Estimated by a model fitted to DFT

At the ML-r2SCAN+rVV10 level, a cubic SrMg(100)/cubic HfRu(110) junction shows a work of separation of 2.41 J/m². At the ML-r2SCAN+rVV10 level, a hexagonal Hf(10-11)/chalcopyrite CuAlTe2(001) junction (remark: this method failed a lab check: work of separation) shows a work of separation of 2.32 J/m². At the ML-r2SCAN+rVV10 level, P6222 NbSi2(0001) on P4/mmm K2PdCl4(100) (remark: this method failed a lab check: work of separation) shows a work of separation of 0.82 J/m². According to ML-r2SCAN+rVV10, P42/mnm Ti2N(110) on Fm-3m Cu(111) has a work of separation of 3.45 J/m². According to ML-r2SCAN+rVV10, the 4H-structured SiC(10−10)/Pb(001) interface (remark: this method failed its lab check) has a work of separation of 1.71 J/m². According to ML-r2SCAN+rVV10, R-3m BaTiF6(10-10) on R-3m BaNiF6(10-10) has a work of separation of 0.73 J/m². At the ML-r2SCAN+rVV10 level, a hexagonal NdGa2(0001)/C15 YNi2(100) junction shows a work of separation of 3.01 J/m². According to ML-r2SCAN+rVV10, a bcc W(100)/cubic ThN(111) junction has a work of separation of 4.08 J/m². According to ML-r2SCAN+rVV10, R-3m Ba3V2O8(0001) on P-3m1 Ba5Nb4O15(0001) has a work of separation of 1.54 J/m². According to ML-r2SCAN+rVV10, a hexagonal Tb(0001)/hexagonal SrPd5(0001) junction has a work of separation of 4.51 J/m². According to ML-r2SCAN+rVV10, P21/c Co2Al9(001) on Pm-3m BaZrO3(100) (remark: this method failed a lab check: work of separation) has a work of separation of 1.83 J/m². According to ML-r2SCAN+rVV10, the RuB2(110)/Os(0001) interface (remark: this method has passed no lab check, and failed one on pairs that react) has a work of separation of 4.47 J/m². According to ML-r2SCAN+rVV10, a cubic ScPt3(111)/trigonal TiTe2(0001) junction has a work of separation of 1.49 J/m². At the ML-r2SCAN+rVV10 level, a cubic Mo3Ge(100)/cubic MgTe2(100) junction (remark: this method failed a lab check: work of separation) shows a work of separation of 2.37 J/m². At the ML-r2SCAN+rVV10 level, a cubic RuAl(111)/rhombohedral Ni3Se2(11-20) junction shows a work of separation of 4.16 J/m². At the ML-r2SCAN+rVV10 level, a hexagonal AlB2(0001)/hexagonal HfB2(0001) junction shows a work of separation of 6.88 J/m². At the ML-r2SCAN+rVV10 level, a tetragonal La2O2Te(101)/cubic BeSe(110) junction shows a work of separation of 0.42 J/m². According to ML-r2SCAN+rVV10, the Y-ended YB2(0001)/Al(001) interface (remark: this method has passed no lab check, and failed one on pairs that react) has a work of separation of 2.67 J/m². At the ML-r2SCAN+rVV10 level, a cubic BaMoO3(110)/C15 NdPt2(100) junction shows a work of separation of 2.06 J/m². According to ML-r2SCAN+rVV10, a cubic SrZrO3(100)/orthorhombic Rh2S3(100) junction has a work of separation of 1.64 J/m². According to ML-r2SCAN+rVV10, P63/m Nb3Te4(10-10) on Fm-3m SrTe(100) (remark: this method failed a lab check: work of separation) has a work of separation of 0.66 J/m². At the ML-r2SCAN+rVV10 level, Pm-3m SrMg(110) on Fm-3m HoS(100) shows a work of separation of 0.94 J/m². At the ML-r2SCAN+rVV10 level, a cubic SrPd2(110)/cubic TiC(100) junction shows a work of separation of 2.21 J/m². According to ML-r2SCAN+rVV10, a cubic MgAg(111)/tetragonal MoSi2(110) junction has a work of separation of 2.43 J/m².